Properties predicted by machine learning for possibly hypothetical materials (not first-principles results):

cubic LiNi$_{4}$Cd in F$\bar{4}$3m
functional: ML-DFT-r2SCAN
Drude plasma frequency: 4.68 eV